Surrogate-model predictions

Task: estimate the ML-predicted DFT-r2SCAN result for interstitial Ni diffusion in zircon-type O4SiZr (I4_1/amd) (+3 charge state).
Answer: migration barrier 0.6 eV

Q: What does ML-estimated DFT-r2SCAN give for V_Si-mediated Mg_Si diffusion in 4H-CSi (P6_3mc) (-1 charge state)?
A: The migration barrier is 4.2 eV.

Task: estimate the ML-predicted DFT-HSE06 result for interstitial Ag diffusion in rock-salt MgO (Fm-3m) (+2 charge state).
Answer: migration barrier 0.93 eV

Task: estimate the surrogate DFT-r2SCAN result for interstitial Re diffusion in rhombohedral LiO3Ta (R3c) (+1 charge state).
Answer: migration barrier 1.85 eV

Task: estimate the ML-predicted DFT-HSE06 result for V_B-mediated Li_B diffusion in zinc-blende AsB (F-43m) (-1 charge state).
Answer: migration barrier 3.47 eV

Q: What does estimated DFT-r2SCAN give for V_Ga-mediated Cd_Ga diffusion in β-Ga2O3 (C2/m) (-4 charge state)?
A: The migration barrier is 1.99 eV.

Task: estimate the estimated DFT-r2SCAN result for S migration by the interstitial mechanism in ZnTe (F-43m) (zinc-blende, charge +1).
Answer: migration barrier 0.58 eV

Task: estimate the ML-predicted DFT-HSE06 result for interstitial H diffusion in bulk 2H-MoS2 (P6_3/mmc) (-1 charge state).
Answer: migration barrier 1.09 eV

Q: What does surrogate DFT-r2SCAN give for Cu migration by the interstitial mechanism in ZnSe (F-43m) (zinc-blende, charge +2)?
A: The migration barrier is 0.39 eV.

Task: estimate the ML-DFT-r2SCAN result for V_C-mediated S_C diffusion in rock-salt CTa (Fm-3m).
Answer: migration barrier 3.81 eV

Task: estimate the ML-DFT-r2SCAN result for V_Ca-mediated Si_Ca diffusion in fluorite-type CaF2 (Fm-3m) (-2 charge state).
Answer: migration barrier 1.73 eV

Q: What does estimated DFT-r2SCAN give for interstitial Cu diffusion in diamond-cubic Ge (Fd-3m) (+2 charge state)?
A: The migration barrier is 0.2 eV.